The numbers that follow are not calculations or measurements: all are machine-learned estimates of what the specified method would give. Some random noise has been added.

Our surrogate r²SCAN+rVV10 estimate of the relaxed film-substrate work of separation for Bi(0001) on fluorite-type ThO2(111) with B at an areal density of 11.5 nm^-2 where the two meet (remark: this method failed a lab check: a work of adhesion's change between two substrates) is about 0.9 J/m^2.
Within surrogate r²SCAN, the work of separation after relaxation for the W(110)/Hf-ended orthorhombic perovskite-type SrHfO3(101) junction incorporating Mn at 1.5 atoms per nm² (remark: not checked against measurements) comes to about 1.6 J/m^2.
The surrogate r²SCAN+rVV10 value of the relaxed work of separation (cost per unit area of detaching the film, with the impurity on the more favourable face) for the RuAl(110)/rhombohedral perovskite-type LaAlO3(10-14) junction incorporating 2.5 atoms/nm² of Al (remark: this method failed a lab check: a work of adhesion's change between two substrates) is 1.52 J/m^2.
We consider Ca(001) in contact with Ga2O3(100) (β-gallia type) across an interface containing 0.83 ML of Mg (remark: this method failed a lab check: a work of adhesion's change between two substrates), for which the surrogate r²SCAN+rVV10 interfacial work of separation is 1.56 J/m^2.
The surrogate r²SCAN number for the relaxed work of adhesion of monoclinic tungsten trioxide-type WO3(010) coated with CuPd(110), with 1.1e15 atoms/cm² of C at the boundary (remark: not checked against measurements) is about 0.6 J/m^2.
